1. Ge(SeO3)2 (Pa-3), As on Ge's site, in the growth that favours it most: ML-r2SCAN with HSE06 band edges (remark: further charges may be stable) defect formation energy E^f for a mid-gap Fermi level -0.01 eV
2. orthorhombic Fe<sub>2</sub>Hf<sub>2</sub>O<sub>7</sub> (iron hafnium oxide) (Pmmn), (0 2 1)-oriented surface: ML-r2SCAN+rVV10 E<sub>vac</sub> − E<sub>VBM</sub> 6.25 eV
3. Cu (111) deposited on molybdenum disilicide-type MoSi<sub>2</sub> (001): ML-r2SCAN+rVV10 (remark: this method failed a lab check) interface separation energy 3.31 J/m2
4. β-Al<sub>0.5</sub>In<sub>0.25</sub>Ga<sub>1.25</sub>O<sub>3</sub>/β-Al<sub>1.25</sub>Ga<sub>0.75</sub>O<sub>3</sub> (substrate: β-In<sub>0.25</sub>Ga<sub>1.75</sub>O<sub>3</sub>(001)): an ML model of a dielectric-dependent hybrid with spin–orbit coupling (remark: this method failed a lab check) band offset VBM(first layer) − VBM(second layer) 0.25 eV